Within ML-HSE06 + SOC, the GaAs₁₋ₓPₓ (x = 0.8125)/Al₀.₇₅Ga₀.₂₅As₀.₀₆₂₅Sb₀.₉₃₇₅ heterojunction, coherently strained to (110)-oriented InAs₀.₀₆₂₅P₀.₉₃₇₅ (remark: this method failed a lab check) is found to have a hole barrier from the first layer into the second of -0.58 eV.

the In₀.₄₃₇₅Al₀.₅₆₂₅As₀.₈₇₅P₀.₁₂₅/InₓAl₁₋ₓP (x = 0.3125) heterojunction, coherently strained to (001)-oriented In₀.₁₂₅Ga₀.₈₇₅As was studied in ML-HSE06 + SOC (remark: this method failed a lab check), where its hole barrier from the first layer into the second equals 0.48 eV.

the InₓGa₁₋ₓAs (x = 0.5625)/In₀.₅₆₂₅Ga₀.₄₃₇₅As₀.₁₂₅Sb₀.₈₇₅ heterojunction, coherently strained to (001)-oriented InAs was studied in ML-HSE06 + SOC (remark: this method failed a lab check), where its hole barrier from the first layer into the second equals -0.57 eV.

Within ML-HSE06 + SOC, In0.625Ga0.375As/In0.25Ga0.75As0.6875Sb0.3125 on InAs(001) (remark: this method failed a lab check) is found to have a hole barrier from the first layer into the second of -0.27 eV.

Within ML-HSE06 + SOC, the ZnₓCd₁₋ₓSe (x = 0.375)/InₓGa₁₋ₓP (x = 0.875) heterojunction, coherently strained to (001)-oriented InP (remark: this method failed a lab check) is found to have a hole barrier from the first layer into the second of -0.37 eV.

the InₓGa₁₋ₓP (x = 0.1875)/AlₓGa₁₋ₓAs (x = 0.125) heterojunction, coherently strained to (001)-oriented GaP was studied in ML-HSE06 + SOC (remark: this method failed a lab check), where its hole barrier from the first layer into the second equals -0.54 eV.

In0.5Al0.0625Ga0.4375As/GaAs0.8125Sb0.1875 on InP(110) was studied in ML-HSE06 + SOC (remark: this method failed a lab check), where its hole barrier from the first layer into the second equals -0.29 eV.

Within ML-HSE06 + SOC, the AlAs₁₋ₓSbₓ (x = 0.875)/InₓAl₁₋ₓAs (x = 0.375) heterojunction, coherently strained to (001)-oriented GaSb (remark: this method failed a lab check) is found to have a hole barrier from the first layer into the second of 0.24 eV.

the InₓGa₁₋ₓP (x = 0.4375)/InₓAl₁₋ₓP (x = 0.6875) heterojunction, coherently strained to (110)-oriented In₀.₂₅Ga₀.₇₅As was studied in ML-HSE06 + SOC (remark: this method failed a lab check), where its hole barrier from the first layer into the second equals 0.21 eV.

Ge/CdS0.625Te0.375 on GaSb(001) was studied in ML-HSE06 + SOC (remark: this method failed a lab check), where its hole barrier from the first layer into the second equals 1.17 eV.

Within ML-HSE06 + SOC, the HgₓCd₁₋ₓTe (x = 0.5625)/InₓAl₁₋ₓP (x = 0.5625) heterojunction, coherently strained to (001)-oriented CdTe (remark: this method failed a lab check) is found to have a hole barrier from the first layer into the second of 0.23 eV.

Within ML-HSE06 + SOC, Si/Si0.75Ge0.25 on Ge(001) (remark: this method failed a lab check) is found to have a hole barrier from the first layer into the second of -0.12 eV.